Crystal & Space group & Functional & Remark & Result \\
\hline
non-crystalline Ge38S7Te55 & - & ML-r2SCAN+rVV10 & a learned potential made the glass & mean bond distance 2.634 Å \\
SiIr2O6 & Pnnm & ML-DFT (r2SCAN) & - & energetic preference for ferromagnetism over the lowest-lying alternative ordering -5 meV per magnetic atom \\
La2Ga3Si4Pd6Rh2 & Cmme & ML-DFT (r2SCAN) & - & root-mean-square Fermi velocity 4.07 ×10⁵ m/s \\
P1 Pb1 S4 Tl1 & No. 62 & ML-r2SCAN+rVV10 shifted to the HSE06 gap & - & predicted onset–gap separation (E_onset − E_gap) 0.321 eV \\
barium zinc iodide Ba2ZnI6 & No. 14 & ML-r2SCAN+U+rVV10 shifted to the HSE06 gap & - & ideal solar cell efficiency for a 0.5 μm thick absorber with direct absorption only 0.2 % \\
At4 Br2 Hf1 In2 & No. 12 & ML-r2SCAN+rVV10 shifted to the HSE06 gap & - & νd 7.0 \\
B1 Rb1 Te3 & No. 11 & ML-DFT (r2SCAN) & - & hole polaron binding energy 24.1 meV \\
La4Ag & I4/mmm & ML-DFT (r2SCAN) & - & lightness (L*) 83.1 \\